Neural-network predictions.

When InGa₄Al in Immm is calculated with ML-r²SCAN, the Im ε_inter at ħω = 0.5 eV is 167.

When La₃KBr₃ in I4₁32 is calculated with ML-r2SCAN+rVV10, the Im ε_inter at ħω = 0.5 eV is 37.8.

We ran ML-r²SCAN on LaMg₄Cu₂IrPd₁₅ in Pmmm and found that its Im ε_inter at ħω = 0.5 eV is 97.

When PtAu₂ in I4/mmm is calculated with ML-r²SCAN, the Im ε_inter at ħω = 0.5 eV is 32.8.